Within ML-r²SCAN, Ca₃Ru deposited on amorphous SiO₂ (remark: a learned potential made the glass; this method failed a lab check) is found to have a gate electrode EWF of 3.0 eV.